Surrogate-model predictions

Fm-3m Au(111) on Fm-3m Ar(110) / estimated r2SCAN+rVV10 (remark: this method failed a lab check: work of separation) / work of separation W_sep 0.23 J/m^2
tetragonal PbTiO₃(100)/PbFCl-type LaSF(001) interface / estimated r2SCAN+rVV10 / work of separation W_sep 1.14 J/m^2
cubic FeCo(110)/hcp Er(0001) interface / estimated r2SCAN+rVV10 / work of separation W_sep 3.66 J/m^2
cubic GeTe(110)/defect chalcopyrite ZnAl₂Te₄(100) interface / estimated r2SCAN+rVV10 / work of separation W_sep 0.26 J/m^2
tetragonal CdSiAs₂(101)/tetragonal ZnGeAs₂(101) interface / estimated r2SCAN+rVV10 / work of separation W_sep 1.02 J/m^2
HfC(001) (rock salt type) covered by Co(0001) / estimated r2SCAN+rVV10 (remark: this method has passed no lab check, and failed one on pairs that react) / work of separation W_sep 3.06 J/m^2
orthorhombic Ir₂Si(001)/A15 Nb₃Au(100) interface / estimated r2SCAN+rVV10 / work of separation W_sep 4.66 J/m^2
tetragonal Ba₂Nb₅O₉(001)/cubic TmMg(100) interface / estimated r2SCAN+rVV10 / work of separation W_sep 2.38 J/m^2
Fm-3m Ir(110) on I41/amd Sn(100) / estimated r2SCAN+rVV10 / work of separation W_sep 3.71 J/m^2
rutile IrO₂(100)/cubic TaN(100) interface / estimated r2SCAN+rVV10 / work of separation W_sep 4.44 J/m^2
CsCl-type LiTl(110)/cubic TiNiSn(110) interface / estimated r2SCAN+rVV10 (remark: this method failed a lab check: work of separation) / work of separation W_sep 2.01 J/m^2
cubic RuS₂(100)/perovskite CaSnO₃(010) interface / estimated r2SCAN+rVV10 / work of separation W_sep 1.25 J/m^2
trigonal Ta₂C(011̄1)/hexagonal CaP(101̄0) interface / estimated r2SCAN+rVV10 (remark: this method failed a lab check: work of separation) / work of separation W_sep 2.16 J/m^2
monoclinic Y₂GeO₅(101̄)/orthorhombic Ba₂ZnAs₂(010) interface / estimated r2SCAN+rVV10 / work of separation W_sep 1.09 J/m^2
cubic LaRh₂(100)/tetragonal Ba₂HfS₄(001) interface / estimated r2SCAN+rVV10 (remark: this method failed a lab check: work of separation) / work of separation W_sep 1.29 J/m^2
hexagonal VB₂(101̄2)/spinel ZnCr₂O₄(100) interface / estimated r2SCAN+rVV10 (remark: this method failed a lab check: work of separation) / work of separation W_sep 3.69 J/m^2
MAX-phase V₂GaC(0001)/trigonal GeO₂(101̄0) interface / estimated r2SCAN+rVV10 (remark: this method failed a lab check: work of separation) / work of separation W_sep 4.34 J/m^2
Pm-3m TmTl(100) on Fm-3m Pd(100) / estimated r2SCAN+rVV10 / work of separation W_sep 4.44 J/m^2
monoclinic BiSe₂(101̄)/tetragonal Ba₂ZnN₂(101) interface / estimated r2SCAN+rVV10 / work of separation W_sep 1.32 J/m^2
fcc Au(100)/rhombohedral KHoS₂(0001) interface / estimated r2SCAN+rVV10 (remark: this method failed a lab check: work of separation) / work of separation W_sep 0.39 J/m^2
cubic LaNi₂(111)/cubic Fe(110) interface / estimated r2SCAN+rVV10 / work of separation W_sep 2.91 J/m^2
tetragonal Th₂N₂Te(103)/cubic CsCl(110) interface / estimated r2SCAN+rVV10 / work of separation W_sep 0.38 J/m^2
cubic TaC(100)/cubic LaZn(100) interface / estimated r2SCAN+rVV10 / work of separation W_sep 2.12 J/m^2
tetragonal WSi₂(110)/rhombohedral Bi(0001) interface / estimated r2SCAN+rVV10 / work of separation W_sep 1.51 J/m^2
rhombohedral As(0001)/monoclinic TaSb₂(101̄) interface / estimated r2SCAN+rVV10 / work of separation W_sep 0.44 J/m^2
rutile IrO₂(110)/tetragonal AgYTe₂(001) interface / estimated r2SCAN+rVV10 (remark: this method failed a lab check: work of separation) / work of separation W_sep 1.76 J/m^2
body-centered tetragonal In(001)/cubic RhSi(111) interface / estimated r2SCAN+rVV10 / work of separation W_sep 2.57 J/m^2
hexagonal Ta₄AlC₃(0001)/orthorhombic ZrTe₅(021) interface / estimated r2SCAN+rVV10 / work of separation W_sep 2.21 J/m^2
tetragonal SrHBr(001)/monoclinic BaBiO₃(101̄) interface / estimated r2SCAN+rVV10 / work of separation W_sep 0.67 J/m^2
C49 ZrSi₂(010)/orthorhombic Co₂Si(100) interface / estimated r2SCAN+rVV10 / work of separation W_sep 5.74 J/m^2
cubic BaSnO₃(100)/tetragonal GeO₂(110) interface / estimated r2SCAN+rVV10 / work of separation W_sep 1.21 J/m^2
sillenite Bi₁₂GeO₂₀(100)/rhombohedral SrCeN₂(101̄4) interface / estimated r2SCAN+rVV10 / work of separation W_sep 1.18 J/m^2